Estimates, from a fitted model

Columns: ML-estimated band gap energy [eV]; ML-estimated mean atomic volume [Å³]
BaAgP0.97As0.03, 1.1 25.8
Tb4GaSbO9, 3.9 14.24
Y0.3Yb0.7ClO, 4.7 17.95
GeCu8O6, 1.9 12.47
MgGe0.85Si0.15N2, 4.2 11.59
Na2Ag4Te3 (C2/m), 0.9 25.5
In0.03Ga0.97CuSe2 (I-42d), 1.6 21.9
MgIn2O2S2, 2.9 17.15
KCu2SiSe4 (P3221), 2.4 23.6
Sr2Mn2P2O (C2/m), 0.9 19.92
CsTl3Te2, 0.9 37.4
Tm3GaO6, 5.3 12.96
Mn4Cu3PtO12 (Im-3), 0.79 9.77
Mo0.82Ru0.18S0.5Se1.5, 1.3 19.35
SbTeCo, 0.26 20.6
Al3Te2, 1.4 26.6
NaPr2SbO6, 4.0 13.60
Ag2SiSe3, 1.9 24.0
Cu2.45Zn0.55InS4, 1.3 19.59
Ga2SiGeS6, 2.8 22.1
In0.61Ga0.39As, 0.67 25.7
Sr3Bi3P7O21, 3.9 14.50
HfTi2Se6, 0.18 22.6
Zn1.2Si3Hg0.8S8, 3.1 22.2
In0.96Al0.04As, 0.50 27.7
Al3Zn8Ag3S14, 3.3 20.2
Ga1.6Rb0.9S2.1, 3.1 25.9
Cs2Hf0.92W0.08Cl6, 3.2 31.0
NiSe0.3S1.7, 0.36 15.86
Ba2Mn2As1.2P0.8O, 0.77 23.2
K2Pr2Sb2S9, 2.1 26.3
In1.4Ga0.6HgSe4, 1.6 27.2